Machine-learning estimates, not calculations

Calculations on Sm(0001) on a BaSiO3(001) substrate with estimated r2SCAN+rVV10 (remark: this method failed a lab check: work of separation) yield a separation work of 0.94 J m-2.
With estimated r2SCAN+rVV10, we obtain for YbIn(110) on a BiOCl(001) substrate (remark: this method failed a lab check: work of separation) a separation work of 0.72 J m-2.
With estimated r2SCAN+rVV10, we obtain for MgBr2(0001) on an Al6Ge5(11-20) substrate a separation work of 0.18 J m-2.
With estimated r2SCAN+rVV10, we obtain for TiN(100) on a tetragonal PbTiO3(210) substrate (remark: this method failed a lab check: work of separation) a separation work of 1.99 J m-2.